Estimates, from a fitted model

For each compound: ML-estimated incompressibility [GPa]; ML-estimated volume per atom [Å³]
BaSe2O7, 33.1, 15.86
LaRh2Si2, 120, 17.36
Mn0.92Ge0.08O2, 182, 9.85
ErLa2P2 [#139], 73, 26.8
DyS3, 57, 20.9
La0.05Ce0.95MnO3, 146, 12.10
Sc0.186Fe0.744O, 147, 10.74
CoF, 105, 11.43